Learned estimates of DFT results for materials that may not exist:

Ga2AsSb(110) covered by ditungsten boride by ML-r²SCAN with HSE06 band edges (remark: this method failed a lab check) → n-type SBH 0.0 eV
crystalline ReZr on amorphous Al2O3 with 4.5 O/nm² between them by ML-r2SCAN (remark: a learned potential made the glass; this method failed a lab check) → effective work function 3.6 eV
Zn0.75Mg0.25S0.8125Te0.1875/In0.125Ga0.875As0.75P0.25 heterojunction on Si(001) by ML-HSE06 + SOC (remark: this method failed a lab check) → conduction band step from Zn0.75Mg0.25S0.8125Te0.1875 to In0.125Ga0.875As0.75P0.25 -0.1 eV
barium oxide (100)/YAgS2(100) (Pnma) junction by ML-r²SCAN+rVV10 with HSE06 band edges → valence band step from YAgS2 to BaO 0.2 eV
Sc6RhN4 [I4/mmm] by ML-r2SCAN → modulus of rigidity (G) 107 GPa
ZnTeO4 [Cmmm] by ML-HSE06 → electronic part of the relative permittivity (εel) 4.0
Ti2ZrAu [P4/mmm] by ML-r2SCAN → plasma frequency ωp 3.3 eV
Mo, dilute limit of Cr doping by ML-r2SCAN → solution energy relative to the elemental solute 0.2 eV
amorphous As oxynitride with 30% N by ML-r²SCAN+rVV10 (remark: a learned potential made the glass) → modulus of elasticity in tension 56 GPa
Ge0.25Si0.75/Ge0.59375Si0.40625 heterojunction on Si(001) by ML-HSE06 + SOC (remark: this method failed a lab check) → valence band step from Si0.40625Ge0.59375 to Si0.75Ge0.25 -0.4 eV
Cu2Th2O7 [Fd-3m] by ML-r2SCAN → estimated energy gap 0.2 eV
CsNdTe2 [Fd-3m] by ML-r2SCAN → formation energy from the elements -1.7 eV atom⁻¹
In0.5625Al0.4375As0.0625P0.9375/Ga0.6875In0.3125As heterojunction on GaAs(001) by ML-HSE06 + SOC (remark: this method failed a lab check) → conduction band step from In0.5625Al0.4375As0.0625P0.9375 to In0.3125Ga0.6875As -0.5 eV
glassy Si-Te-Ge (33 at.% Te and 32 at.% Ge, balance Si) by ML-r²SCAN with HSE06's shift (remark: a learned potential made the glass; this method failed a lab check) → estimated Eg (Tauc) 0.6 eV
Ag2Al2TeSe3 [C2], Li(Al) defect by ML-DD-RSH-CAM (remark: further charges may be stable) → (0/-1) defect level above the top of the valence band 0.6 eV
AgThAsS2 [Cmc2_1] by ML-r2SCAN → electron effective mass 0.5 m_e
VTa5Al4 [P4/mmm] by ML-r2SCAN → formation energy from the elements -0.2 eV atom⁻¹
a-As0.47Sn0.36Ge0.17 by ML-r²SCAN+rVV10 (remark: a learned potential made the glass) → gravimetric density 5.8 g/cm3
MoSeS [R3m], H(i) defect by ML-DD-RSH-CAM (remark: further charges may be stable) → (+1/0) defect level above the top of the valence band 1.0 eV
Hf3Si on a hafnium silicate substrate by ML-r2SCAN (remark: a learned potential made the glass; this method failed a lab check) → effective work function 3.9 eV
amorphous As22Y18Te31In29 by ML-r²SCAN+rVV10 (remark: a learned potential made the glass) → modulus of elasticity in tension 39 GPa
calcium dialuminate (100)/strontium oxide (100) junction by ML-r²SCAN+rVV10 with HSE06 band edges → valence band step from SrO to CaAl4O7 -1.2 eV
NiInAlO4 [Cmcm], Cu(Ni) defect, in the growth environment that most promotes this defect by ML-r²SCAN with HSE06 band edges (remark: further charges may be stable) → ΔHf (EF = E_VBM + Eg/2) 0.7 eV
Ti2VC2Sb2 [R-3m], (0001) facet by ML-r2SCAN → work function Φ 4.6 eV